Predictions of a model fitted to DFT (not calculations)

According to ML-r2SCAN, melt-quenched amorphous Si80H20 (density 2.140 g/cm³) (remark: a learned potential made the glass) has a total dielectric constant (electronic + ionic) of 14. According to ML-r2SCAN, the (10-17) face of CaNaI3 (#148) has an ionization energy of 6.7 eV. At the ML model of a dielectric-dependent hybrid + SOC level, Sr0.5Pb0.5Hf0.75Ge0.25O3/BaSnO3 on BaTiO3(001) (remark: this method failed a lab check) shows a valence band offset ΔE_v (positive if lower in BaSnO3) of 1.5 eV. According to ML-r2SCAN+rVV10, Bi3AlS6 (#160) has an isotropic average of the lattice thermal conductivity tensor at 300 K without isotopic disorder (phonon Boltzmann equation, r2SCAN meta-GGA) of 1.5 W/mK. At the ML-r2SCAN+rVV10 level, Rb2PaCl8 (#12) shows an effective mass of electrons of 25 m_0. At the ML-r2SCAN+rVV10 level, PuNp7Pa2S20 (P-3m1) shows a hole effective mass of 5 m_0. According to ML-r2SCAN, BaCu on top of a-SiO2 (remark: a learned potential made the glass) has a work of separation with slabs frozen at the interface geometry of 2.4 J/m². At the ML-r2SCAN level, Li4YP2 (#166) shows a bulk modulus B of 56 GPa. According to ML-r2SCAN, Fe3Rh2Ir6 (#2) has a bare plasma frequency ω_pl of 2.9 eV. According to ML-r2SCAN, TlGaO2 (C2/c) (temperature: 300) has an isotropic average of the lattice thermal conductivity tensor at 300 K without isotopic disorder (phonon Boltzmann equation, r2SCAN meta-GGA) of 1.5 W/mK. At the ML-r2SCAN level, the (11-20) surface of NaBaTaO4 (P3m1) shows an ionization energy of 5.9 eV. At the ML-r2SCAN+rVV10 level, bilayer Sr2CuO2Br2 (remark: this method failed a lab check) shows a work of adhesion (W_ad) of 0.30 J/m². At the ML-r2SCAN+rVV10 level, C14H20N2S2 (P-1) shows an effective mass of electrons of 4 m_0. According to ML-r2SCAN, the (10-12) face of MoSe (#143) has a work function Φ of 5.1 eV. At the ML-r2SCAN level, melt-quenched amorphous 60Al2O3-27Nb2O5-13Lu2O3 (mol%) (remark: a learned potential made the glass) shows a total dielectric constant (electronic + ionic) of 13. According to ML-r2SCAN+rVV10, amorphous Ba59Ta41 oxide (remark: a learned potential made the glass) has an energy of formation of -3.2 eV/atom. At the ML-r2SCAN+rVV10 level, the (110) face of NbGa2 (#139) shows a surface formation energy of 1.6 J/m². At the ML-r2SCAN with HSE06's shift level, melt-quenched amorphous 22Al2O3-37.8HfO2-25.6ZrO2-14.6SiO2 (mol%) (remark: a learned potential made the glass; this method failed a lab check) shows an estimated Tauc gap of 5.5 eV. According to ML-r2SCAN, amorphous Si84Zr8La8 oxynitride with 35% N (remark: a learned potential made the glass) has a total dielectric constant (electronic + ionic) of 8. According to ML-HSE06 on a learned potential's paths, In migration by the vacancy mechanism in In2WO4 (P-3m1) (charge: 2, path: the easiest) has a barrier height for migration of 0.5 eV. According to ML-HSE06, melt-quenched amorphous 63.9SiO2-25.2Sc2O3-10.9Ta2O5 (mol%) (remark: a learned potential made the glass) has an estimated bandgap energy with band tails included of 5.3 eV. At the ML-r2SCAN and r2SCAN+rVV10 level, In2Ag2TeSe8S (C2) shows a total (electronic + ionic) dielectric constant of 15. According to ML-r2SCAN, Tb3MnZn6As6Au7 (#123) has a G of 27 GPa. According to ML-r2SCAN, RhTe on Si(001), with segregated Bi has an interfacial energy σ of 0.0 J/m².